Si₀.₅Ge₀.₅/Si₀.₂₁₈₇₅Ge₀.₇₈₁₂₅ interface on a (110) Ge substrate / ML-HSE06 + SOC (remark: this method failed a lab check) / electron barrier from the first layer into the second 0.13 eV
Li2W2O7 (space group P-1) / ML-r2SCAN+U / bulk modulus 59 GPa
NiSi₂ (111)/PdS₂ monolayer / ML-r2SCAN+rVV10 with HSE06 band edges (remark: this method failed a lab check) / electron barrier 0.69 eV
monoclinic AgCuGaTe₃ (112) surface (space group Cm) / ML-DFT (r2SCAN) / surface energy 0.33 J/m2
HfTi3C2 (space group P-3m1) / ML-DFT (r2SCAN) / bulk modulus 138 GPa
orthorhombic RbLa₂AgSe₄ (space group Cmcm) / ML-hybrid DFT (HSE06) / estimated band gap 2.12 eV
orthorhombic Ba₃Mn₄Ge₃Rh₂O₁₆ (space group Pnma) / ML-hybrid DFT (HSE06) / electronic permittivity 3.95
Cs3CeAc3Se8 (space group R-3m) / ML-r2SCAN+rVV10 / hole mass 1.80 m_e
tetragonal Zn₃HfIr₄ (101) surface (space group P4/mmm) / ML-DFT (r2SCAN) / surface energy 2.45 J/m2
tetragonal K₄ThO₄ (space group P4̄2₁c) / ML-r2SCAN+rVV10 / electron effective mass 0.58 m_e
rhombohedral AgICl₂ (space group R3̄m) / ML-r2SCAN+rVV10 / electron effective mass 0.53 m_e
Al3Be on amorphous HfSiO4 / ML-DFT (r2SCAN) (remark: a learned potential made the glass; this method failed a lab check) / effective work function 3.91 eV
monoclinic Y₅Mg₃Al₃P₁₀ (space group C2) / ML-DFT (r2SCAN) (remark: without LO-TO splitting) / highest zone-center phonon 434 cm-1
As (011̄2)/MoS₂ monolayer / ML-r2SCAN+rVV10 / unrelaxed work of separation 0.38 J/m²
Hf (0001)/Ti-terminated CaTiO₃ (010) (orthorhombic perovskite structure) interface / ML-r2SCAN+rVV10 with HSE06 band edges / electron barrier 0.17 eV
CaNiNb (space group C2/m) / ML-DFT (r2SCAN) / bulk modulus 65 GPa